Machine-learning estimates, not calculations

According to ML-r2SCAN+rVV10, the YPd₃ (110) [Pm-3m]/CuAu (110) [P4/mmm] interface has a work of separation W_sep of 3.08 J m⁻².
According to ML-r2SCAN+rVV10, the MoO₂ (100) [P4₂/mnm]/Li (100) [Im-3m] interface has a work of separation W_sep of 1.87 J m⁻².
At the ML-r2SCAN+rVV10 level, the W (111) [Im-3m]/B₆O (10-11) [R-3m] interface (remark: this method failed a lab check: work of separation) shows a work of separation W_sep of 3.56 J m⁻².
According to ML-r2SCAN+rVV10, the TlSbTe₂ (0001) [R-3m]/KDyS₂ (0001) [R-3m] interface has a work of separation W_sep of 0.47 J m⁻².
According to ML-r2SCAN+rVV10, Fm-3m HfN(100) on I4/mmm Ba2SnO4(001) (remark: this method failed a lab check: work of separation) has a work of separation W_sep of 1.01 J m⁻².
According to ML-r2SCAN+rVV10, P-3m1 Sc2C(10-10) on Im-3m Ta(100) has a work of separation W_sep of 3.48 J m⁻².
According to ML-r2SCAN+rVV10, the MoS₂ (0001) [R3m]/Na₂O (110) [Fm-3m] interface has a work of separation W_sep of 0.4 J m⁻².
According to ML-r2SCAN+rVV10, the Nb₃Sn (111) [Pm-3n]/Ti₂O₃ (0001) [R-3c] interface has a work of separation W_sep of 2.58 J m⁻².